Estimates, from a fitted model

Table. ML-estimated transverse velocity [km·s⁻¹].
rubidium osmium gold bromide Rb4Os2AuBr15 = 1.14
Zr-Mn-Fe compound ZrMnFe = 3.01
ordered Ga0.75Al1.25O3 = 5.1
C0.98S0.02 = 9.2
C2GaPN4 = 3.10
barium strontium silicide BaSrSi = 2.03
Zn(ClO3)2 = 2.09
Ca-Y compound Ca0.9Y0.1 = 2.29
Ba0.92Ni4Sb2.91Sn9.09 = 2.30
titanium aluminum oxide Ti2AlO = 4.50
cesium palladium nitride Cs2PdN2 = 1.48
F-43m ZnNi2Sb2Pt = 2.19
potassium zinc copper antimonide K8Zn13.7Cu4.3Sb28 = 1.90
Mg2.792Sr0.698Y0.01Sb2 = 2.41
P63/mmc Re0.97Mn0.03 = 2.87
SmCu9.8Al2.2 = 2.61
calcium ytterbium oxide Ca2Yb2O5 = 3.34
F2 = 1.38
Cu2Sb2TiZn = 2.49
Sm0.1Y0.9 = 2.22
InCO2 = 2.44
Sr(AgO)2 = 1.94
Rb0.1Cs1.9O2 = 1.30
AgGaTe0.5S1.5 = 1.89